Machine-learning estimates, not calculations

| formula | space group | case | functional | remark | result |
|---|---|---|---|---|---|
| monoclinic HfO2 | P21/c | N at an O site paired with Re replacing a Hf atom | ML-HSE06 | shallow levels aren't counted | transition level above valence band (+2/+1) 2.45 eV |
| bixbyite In2O3 | - | one Al atom in place of a host In atom immediately neighbouring Br at a site normally held by O | estimated HSE06 | shallow levels aren't counted | +3/+1 ionization level above the VBM 0.49 eV |
| monoclinic ZrO2 | - | C on the O sublattice with a single Se atom replacing O as its nearest neighbour | ML-estimated HSE06 | shallow levels aren't counted | thermodynamic charge transition level (0/-2) from the valence band 3.46 eV |